| Compound | Space group | Case | Method | Remark | Result |
|---|---|---|---|---|---|
| BeSiAsP | #24 | C$_\text{As}$ defect | ML-DD-RSH-CAM | further charges may be stable | transition level above valence band (0/-1) 0.04 eV |
| SrAlAsO5 | C2 | - | ML-HSE06 | - | predicted band gap 5.01 eV |
| glassy Ga$_{0.29}$Ge$_{0.13}$Te$_{0.12}$S$_{0.46}$ | - | - | ML-r2SCAN with HSE06's shift | a learned potential made the glass; this method failed a lab check | predicted Tauc gap 1.54 eV |
| (1 1 2) Ra$_4$RbSb$_3$O surface | #140 | from the bulk band edges | ML-HSE06 | - | ionization energy 2.51 eV |
| Pa5Sc3 | P4/mmm | - | ML-r2SCAN | - | predicted band gap 0.00 eV |
| ZrO$_2$ (101) [P4$_2$/nmc]/Ba$_3$P$_2$O$_8$ (0001) [R$\bar{3}$m] interface | - | - | ML-r2SCAN+rVV10 with HSE06 band edges | - | valence offset (film less substrate) -2.49 eV |
| Pt$_7$SrS$_{16}$O$_{40}$ | #2 | - | ML-HSE06+D3 | - | formation energy -1.02 eV per atom |
| Bi2Ti2O7 | Fd-3m | Bi on Ti's site, in the growth that favours it most | ML-r2SCAN with HSE06 band edges | further charges may be stable | formation energy with Fermi level in mid gap 0.94 eV |
| amorphous Bi55Sr45 oxide | - | - | ML-r2SCAN with HSE06's shift | a learned potential made the glass; this method failed a lab check | predicted Tauc gap 3.09 eV |
| P | #64 | dilute B$_\text{P}$ defect | ML-r2SCAN+rVV10 | - | heat of solution from its element 0.88 eV |
| (1 1 1) Ti$_5$Ta$_2$Er$_4$Se$_{20}$ surface | #123 | - | ML-r2SCAN+D4 | - | surface energy 0.46 J/m² |
| Re | #194 | single silver impurity atom | ML-r2SCAN | - | heat of solution from its element 1.84 eV |
| TiCaLi$_2$O$_4$ | #152 | - | ML-r2SCAN | - | hole mass 6.5 m_e |
| InPdLa$_4$ | #216 | - | ML-r2SCAN | - | formation energy -0.53 eV per atom |
| CoTa$_6$SrO$_8$ | #6 | - | ML-r2SCAN | - | phonon-limited resistivity at 300 K 67 μΩ cm |
| PtSr | #225 | neutral V$_\text{Sr}$ defect, under strontium-rich conditions | ML-r2SCAN | - | formation energy 3.92 eV |